non-crystalline ZrGe / ML-r2SCAN+rVV10 (remark: a learned potential made the glass) / density 6.4 g/cm³
non-crystalline BaSiON (23.8 at.% Ba, 21.9 at.% Si, 27.7 at.% O and 26.6 at.% N) / ML-r2SCAN+rVV10 (remark: a learned potential made the glass) / density 4.6 g/cm³
non-crystalline Ge-Te-Se (30 at.% Te and 14 at.% Se, balance Ge) / ML-r2SCAN+rVV10 (remark: a learned potential made the glass) / density 5.3 g/cm³
non-crystalline niobium lanthanum silicon oxide (Nb0.78La0.12Si0.1O2.33) / ML-r2SCAN+rVV10 (remark: a learned potential made the glass) / density 4.4 g/cm³
a-Cr-B-Co-Si (26 at.% B, 25 at.% Co and 4 at.% Si, balance Cr) / ML-DFT (r2SCAN) (remark: a learned potential made the glass) / density 7.0 g/cm³
amorphous Ta94Cu6 / ML-DFT (r2SCAN) (remark: a learned potential made the glass) / density 15.7 g/cm³
amorphous Ti74Te16Al10 oxide / ML-r2SCAN+rVV10 (remark: a learned potential made the glass) / density 4.1 g/cm³
non-crystalline germanium zirconium bismuth oxide (Zr/(Ge+Zr+Bi) = 0.31, Bi/(Ge+Zr+Bi) = 0.23) / ML-r2SCAN+rVV10 (remark: a learned potential made the glass) / density 5.6 g/cm³
non-crystalline BBaYON (23.4 at.% B, 16.7 at.% Ba, 7.7 at.% Y, 29.7 at.% O and 22.4 at.% N) / ML-r2SCAN+rVV10 (remark: a learned potential made the glass) / density 4.3 g/cm³
non-crystalline germanium niobium oxide (Ge0.79Nb0.21O2.105) / ML-r2SCAN+rVV10 (remark: a learned potential made the glass) / density 3.7 g/cm³
amorphous Al42Cu36Nb22 oxide / ML-r2SCAN+rVV10 (remark: a learned potential made the glass) / density 4.4 g/cm³
non-crystalline Te-Ge-Al (22 at.% Ge and 18 at.% Al, balance Te) / ML-r2SCAN+rVV10 (remark: a learned potential made the glass) / density 5.1 g/cm³
non-crystalline Se-Te-Sb (26 at.% Te and 12 at.% Sb, balance Se) / ML-r2SCAN+rVV10 (remark: a learned potential made the glass) / density 5.0 g/cm³
non-crystalline SiCaON (32.1 at.% Si, 10.2 at.% Ca, 24.2 at.% O and 33.5 at.% N) / ML-r2SCAN+rVV10 (remark: a learned potential made the glass) / density 2.9 g/cm³
non-crystalline tin silicon aluminum oxide (Si/(Sn+Si+Al) = 0.28, Al/(Sn+Si+Al) = 0.08) / ML-r2SCAN+rVV10 (remark: a learned potential made the glass) / density 5.1 g/cm³
non-crystalline hafnium zirconium lutetium oxide (Zr/(Hf+Zr+Lu) = 0.27, Lu/(Hf+Zr+Lu) = 0.14) / ML-r2SCAN+rVV10 (remark: a learned potential made the glass) / density 8.4 g/cm³